# Neural-network predictions

CaGe–InP(100) interface | ML-DFT-r2SCAN | γ_int: -0.31 J/m^2
Ta2AlC on In2AsP(001) | ML-DFT-r2SCAN | γ_int: 0.44 J/m^2
Hf5Si3 on 3C-SiC(110) | ML-DFT-r2SCAN | γ_int: 2.05 J/m^2
YGa₂–Ge(111) interface | ML-DFT-r2SCAN | γ_int: 0.27 J/m^2